crystal, space group, method, reflectance (650 nm) [%]
Ti3MnZn2CoSe5, "R-3m, No. 166", ML-r2SCAN meta-GGA, 36.2